Predictions of a model fitted to DFT (not simulated directly)

When dilute-limit Ti incorporation in fcc Al is calculated with ML-DFT-r2SCAN, the enthalpy of dissolution of the solute from its elemental form is -1.2 eV. We ran ML-DFT-r2SCAN on Co3Ni2Pd in C2/m and found that its formation enthalpy is 0.0 eV per atom. We ran an ML model of a dielectric-dependent hybrid + SOC on K0.5Ag0.5NbO3/KNbO3 on BiLuO3(001) (remark: this method failed a lab check) and found that its valence band step from the second layer to the first layer is 0.2 eV. When K2Te2O5(110) surface in C2/c, No. 15 is calculated with ML-DFT-r2SCAN, the ionization potential is 5.1 eV.